Estimates, from a fitted model

For each compound: ML-estimated conduction-band effective mass [m₀]; ML-estimated dielectric constant; ML-estimated energy of formation [eV/atom]; ML-estimated highest phonon frequency [cm⁻¹]; ML-estimated bulk modulus B [GPa]
CdSm2O4 0.493 16.5 -3.0 576 127
Sb4S10 0.52 42.9 -0.21 429 18.3
Cd1.15In1.445Ga0.255Sn0.15O4 0.220 13.1 -1.8 652 158
ZnNd2CaO5 0.82 22.8 -3.2 644 130
BrSeTb (P3m1, no. 156) 0.79 10.9 -2.1 209 28.3
NaMn3Br7 2.24 7.3 -1.3 222 20.5